A fitted model's guesses for materials that may not exist (not first-principles results):

Crystal  Space group  Method  Result
MgRuZn2  P63mc, no. 186  ML-DFT (r2SCAN)  product of resistivity and mean free path 16.6 ×10⁻¹⁶ Ω m²
O2TeY2  P63/mmc, no. 194  ML-DFT (r2SCAN)  shear wave velocity 3.11 km s⁻¹